Estimates, from a fitted model

For each compound: ML-estimated ionization potential [eV]; ML-estimated band gap [eV]
Sr2ZnP2Se5S3: 6.20, 2.8
Na5SiAs2.97P0.03: 3.24, 1.5
C14Cd3H8N10O6 (P-1): 7.20, 3.6
PbSe0.937S0.0472O0.0118: 4.95, 0.25
NaGd3Cl10: 7.98, 5.5
CaHN: 3.80, 3.3
Ga3As3Cl2O13: 9.08, 4.7
SbNiS2 (Pnma): 5.48, 0.80
Zn1.4Sn0.6N2 (P63mc): 5.69, 1.5
Sn2SeO: 4.87, 0.9
GaO: 6.47, 3.4
BaMg2SbAs3: 4.19, 0.67
Zn2Si2C3S2N6: 7.69, 5.0
SBr4: 6.71, 2.4
SnP2H5CI3: 5.51, 1.7
Cd1.33Sn0.67N2: 5.36, 0.8